Surrogate-model predictions

fcc rhodium, migration of the Ga_Rh–Va_Rh pair | ML-estimated DFT-r2SCAN | migration barrier: 1.71 eV
rutile titanium dioxide [P42/mnm], pair made of aluminum incorporated on the titanium sublattice and beryllium incorporated on the titanium sublattice | ML-predicted DFT-HSE06 | E_b for Al_Ti^- + Be_Ti^2- ⇌ (Al_Ti-Be_Ti)^3- (> 0 is attractive): -0.04 eV
2H-tungsten diselenide [P63/mmc], pair made of oxygen incorporated on the selenium sublattice and an interstitial nickel atom | surrogate DFT-HSE06 | E_b for O_Se^0 + Ni_i^+ ⇌ (O_Se-Ni_i)^+ (> 0 is attractive): 0.06 eV
cubic BAs [F-43m], Ga on As's site next to interstitial Ni | estimated DFT-HSE06 | E_b for neutral pair from neutral constituents (> 0 is attractive): 0.54 eV
cubic indium oxide, pair made of gallium incorporated on the indium sublattice and phosphorus incorporated on the oxygen sublattice | ML-DFT-HSE06 | E_b for Fermi energy at mid-gap (> 0 is attractive): 1.11 eV
InGaZnO4 [P2/m], Ca on In's site next to Ge on In's site, an ordered alloy | ML-estimated DFT-HSE06 | E_b for Ca_In^- + Ge_In^+ ⇌ (Ca_In-Ge_In)^0 (> 0 is attractive): 0.47 eV
low quartz (silica), pair made of an interstitial copper atom and an interstitial vanadium atom | ML-estimated DFT-HSE06 | E_b for Cu_i^- + vanadium_i^0 ⇌ (Cu_i-vanadium_i)^- (> 0 is attractive): 1.1 eV
monoclinic ZrO2 [P21/c], Mg on Zr's site next to interstitial vanadium (V, which isn't a vacancy) | ML-predicted DFT-HSE06 (remark: shallow levels aren't counted) | charge-state transition level (+/3+) referenced to the VBM: 0.66 eV